Estimates, from a fitted model

For each compound: ML-estimated formation energy [eV/atom]; ML-estimated Debye temperature [kelvins]; ML-estimated thermal conductivity [W/mK]
H6Li2Mo3O10 | -1.65 429 2.77
Sr0.0184Ba0.2886Eu0.692Ti1.01O2.95 | -3.47 504 2.45
KFe5O8 | -1.76 499 5.6
CF2O | -1.55 189 2.83
V2SF14 | -2.47 230 1.04
Co2V | -0.14 463 17.2
Al2F7OTm | -4.02 488 3.05
CdGa3 | 0.00 211 45.1